# Estimates from a network trained on simulations for real and hypothetical materials (not simulated directly)

With ML-DFT-r2SCAN, we obtain for a pair of Ag_Hg and Hg_Ag antisite defects in Zn3Ag8SnHgGe3S16 (#2) (charge: 0) a close anti-site pair energy of 0.11 eV.
Calculations on a pair of Mo_Sr and Sr_Mo antisite defects in Sr2Mo3Si4 (#121) (charge: 0) with ML-DFT-r2SCAN yield a close anti-site pair energy of 3.89 eV.
With ML-DFT-r2SCAN, we obtain for a pair of Ba_Zn and Zn_Ba antisite defects in BaZn2 (#194) (charge: 0) a close anti-site pair energy of 2.28 eV.
Calculations on a pair of Co_Fe and Fe_Co antisite defects in FeCo2Ga2 (#127) (charge: 0) with ML-DFT-r2SCAN yield a close anti-site pair energy of 0.06 eV.
With ML-DFT-r2SCAN, we obtain for Ru and In on each other's sites in YRuIn (P-62m) (charge: 0) a close anti-site pair energy of 1.21 eV.
With ML-DFT-r2SCAN, we obtain for a pair of C_Ga and Ga_C antisite defects in Li2GaC3 (#71) (charge: 0) a close anti-site pair energy of 2.89 eV.
With ML-DFT-r2SCAN, we obtain for a pair of Mn_Si and Si_Mn antisite defects in Ta2Mn3AlSi6 (#148) (charge: 0) a close anti-site pair energy of 2.20 eV.
With ML-DFT-r2SCAN, we obtain for a pair of As_Ta and Ta_As antisite defects in Ta8InSi7As7Se (#57) (charge: 0) a close anti-site pair energy of 3.77 eV.
With ML-DFT-r2SCAN, we obtain for a pair of Ti_In and In_Ti antisite defects in Ti5ZnIn4 (#123) (charge: 0) a close anti-site pair energy of 1.17 eV.
With ML-DFT-r2SCAN, we obtain for a pair of Fe_Co and Co_Fe antisite defects in CoFe5N6 (#5) (charge: 0) a close anti-site pair energy of -0.02 eV.
With ML-DFT-r2SCAN, we obtain for a pair of La_Sr and Sr_La antisite defects in SrLa2O4 (#62) (charge: 0) a close anti-site pair energy of 0.37 eV.
With ML-DFT-r2SCAN, we obtain for a pair of In_Li and Li_In antisite defects in Li3YIn4 (#119) (charge: 0) a close anti-site pair energy of 0.72 eV.
With ML-DFT-r2SCAN, we obtain for a pair of Ca_Au and Au_Ca antisite defects in CaLa3Au4 (#139) (charge: 0) a close anti-site pair energy of 1.30 eV.
With ML-DFT-r2SCAN, we obtain for P and Cd on each other's sites in Cd2P2O7 (P-1) (charge: 0) a close anti-site pair energy of 4.82 eV.
With ML-DFT-r2SCAN, we obtain for Ir and In on each other's sites in IrIn3 (P42/mnm) (charge: 0) a close anti-site pair energy of 2.92 eV.
Calculations on a pair of C_O and O_C antisite defects in C18H20O2 (#2) (charge: 0) with ML-r2SCAN+rVV10 yield a close anti-site pair energy of 2.03 eV.